Q: What does ML-DFT (r2SCAN) give for amorphous SiO2-P2O5-Al2O3 (molar ratio 83:9.9:7) (remark: a learned potential made the glass)?
A: The static dielectric constant is 4.1.

Task: estimate the ML-r²SCAN with HSE06's shift result for amorphous Zr22Sb17Se59S2 (remark: a learned potential made the glass; this method failed a lab check).
Answer: predicted Tauc gap 1.6 eV